# ML estimates for real and hypothetical materials (not first-principles results)

With ML-r2SCAN, we obtain for MnRhZn2 in I4/mmm an absorption of a small sphere in water (700 to 1350 nm) of 7.49 μm²/μm³.

With ML-r2SCAN, we obtain for intermetallic Ba₂Ru in P-3m1 an absorption of a small sphere in water (700 to 1350 nm) of 7.75 μm²/μm³.

Calculations on calcium platinum zinc germanide (Ca₃Pt₂ZnGe₃) in P-62m with ML-r2SCAN yield an absorption of a small sphere in water (700 to 1350 nm) of 6.42 μm²/μm³.

With ML-r2SCAN, we obtain for Y2ScIr5B2 in R3m an absorption of a small sphere in water (700 to 1350 nm) of 3.85 μm²/μm³.

With ML-r2SCAN, we obtain for intermetallic MgIn₂ in Immm an absorption of a small sphere in water (700 to 1350 nm) of 1.19 μm²/μm³.

With ML-r2SCAN, we obtain for intermetallic Rh₂Ir₃Ga in P6₃/mmc an absorption of a small sphere in water (700 to 1350 nm) of 2.49 μm²/μm³.

Calculations on La10YScSn6Pt6 in P-3m1 with ML-r2SCAN yield an absorption of a small sphere in water (700 to 1350 nm) of 5.12 μm²/μm³.

Calculations on intermetallic PdIn₆Zn₂ in C2/m with ML-r2SCAN yield an absorption of a small sphere in water (700 to 1350 nm) of 1.75 μm²/μm³.

Calculations on Sr2LaAl2Ga6Ag4Pd3 in P-1 with ML-r2SCAN yield an absorption of a small sphere in water (700 to 1350 nm) of 4.74 μm²/μm³.

Calculations on Sc₅Cr₃Ni₂Ag₂B₃ in I4mm with ML-r2SCAN yield an absorption of a small sphere in water (700 to 1350 nm) of 5.14 μm²/μm³.

Calculations on intermetallic SrLa₂Dy₃Ni₂ in P4/mmm with ML-r2SCAN yield an absorption of a small sphere in water (700 to 1350 nm) of 6.00 μm²/μm³.

With ML-r2SCAN, we obtain for intermetallic BaPd₂CuAu in I4mm an absorption of a small sphere in water (700 to 1350 nm) of 5.85 μm²/μm³.

With ML-r2SCAN, we obtain for intermetallic HfPdPtZn in I4/mmm an absorption of a small sphere in water (700 to 1350 nm) of 4.14 μm²/μm³.

With ML-r2SCAN, we obtain for intermetallic Ba₃Pd₂Zn₇ in I4/mmm an absorption of a small sphere in water (700 to 1350 nm) of 6.96 μm²/μm³.

With ML-r2SCAN, we obtain for scandium ruthenium boride (ScRu₃B) in Pm-3m an absorption of a small sphere in water (700 to 1350 nm) of 6.56 μm²/μm³.

With ML-r2SCAN, we obtain for CaAg3Zn2 in Cmcm an absorption of a small sphere in water (700 to 1350 nm) of 3.49 μm²/μm³.

With ML-r2SCAN, we obtain for intermetallic U₂Mg₃Pd₂ in C2/m an absorption of a small sphere in water (700 to 1350 nm) of 4.50 μm²/μm³.

Calculations on intermetallic SnZnCuW in I-4m2 with ML-r2SCAN yield an absorption of a small sphere in water (700 to 1350 nm) of 5.27 μm²/μm³.

Calculations on Ba2SrS2 in P4/mbm with ML-r2SCAN yield an absorption of a small sphere in water (700 to 1350 nm) of 13.4 μm²/μm³.

With ML-r2SCAN, we obtain for praseodymium bismuth oxide (Pr₂BiO₂) in I4/mmm an absorption of a small sphere in water (700 to 1350 nm) of 7.62 μm²/μm³.

With ML-r2SCAN, we obtain for intermetallic MoCr₂₂ in Fd-3m an absorption of a small sphere in water (700 to 1350 nm) of 2.58 μm²/μm³.

Calculations on cobalt strontium telluride (Co₂SrTe₆) in C2/m with ML-r2SCAN+rVV10 yield an absorption of a small sphere in water (700 to 1350 nm) of 5.10 μm²/μm³.

Calculations on intermetallic CaScZn₁₇ in R3m with ML-r2SCAN yield an absorption of a small sphere in water (700 to 1350 nm) of 4.24 μm²/μm³.

With ML-r2SCAN, we obtain for zirconium titanium copper oxide (Zr₃Ti₅CuO₃) in P-6m2 an absorption of a small sphere in water (700 to 1350 nm) of 4.28 μm²/μm³.